Estimated by a model fitted to DFT

ML-estimated HSE06 gives In on Ga's site next to interstitial C in wurtzite GaN in P63mc (remark: shallow levels aren't counted) a transition level ε(+1/0) measured from the VBM of 1.89 eV.

ML-HSE06 gives substitutional rhenium on the titanium site adjacent to a vacancy on the titanium sublattice in anatase (TiO2) a binding energy E_b (Re(Ti) (q = +3) + V(Ti) (q = 0) ⇌ (Re(Ti)–V(Ti)) (q = +3), energy released on pairing) of 0.54 eV.